Output of a DFT surrogate for real and hypothetical materials (not simulated directly):

amorphous Ti72Zr28 oxide was studied in ML-r²SCAN+rVV10 (remark: a learned potential made the glass), where its density equals 4.42 g/cm³. a-Al₀.₈₃Ba₀.₁₇O₁.₄₂ was studied in ML-r²SCAN+rVV10 (remark: a learned potential made the glass), where its density equals 3.57 g/cm³. amorphous Sn70Ba26In4 oxide was studied in ML-r²SCAN+rVV10 (remark: a learned potential made the glass), where its density equals 6.09 g/cm³. a-Hf₀.₃₆Al₀.₃₅Zr₀.₂₉O₁.₈₂ was studied in ML-r²SCAN+rVV10 (remark: a learned potential made the glass), where its density equals 6.44 g/cm³. Within ML-r²SCAN+rVV10, amorphous Mo66Hf18Y16 oxynitride with 50% N (remark: a learned potential made the glass) is found to have a density of 6.49 g/cm³. a-W₀.₄₅S₀.₂₉As₀.₁₃Te₀.₁₃ was studied in ML-r²SCAN+rVV10 (remark: a learned potential made the glass), where its density equals 9.91 g/cm³. amorphous boron silicon oxynitride (Si/(B+Si) = 0.44, N/(N+O) = 0.07) was studied in ML-r²SCAN+rVV10 (remark: a learned potential made the glass), where its density equals 2.05 g/cm³. Within ML-r²SCAN+rVV10, a-Zr₀.₅₉Hf₀.₂₂Ge₀.₁₉Ox (remark: a learned potential made the glass) is found to have a density of 6.16 g/cm³. a-Sn₀.₇₁Na₀.₁₉Zn₀.₁O₁.₆₁ was studied in ML-r²SCAN+rVV10 (remark: a learned potential made the glass), where its density equals 5.95 g/cm³. amorphous Co70P15Si15 was studied in ML-r²SCAN (remark: a learned potential made the glass), where its density equals 7.63 g/cm³. a-Si₀.₆₁B₀.₃₂Ca₀.₀₇O₁.₇₇ was studied in ML-r²SCAN+rVV10 (remark: a learned potential made the glass), where its density equals 2.17 g/cm³. a-Sc₀.₄₈Y₀.₄₅Si₀.₀₇O₁.₅₃ was studied in ML-r²SCAN+rVV10 (remark: a learned potential made the glass), where its density equals 4.43 g/cm³.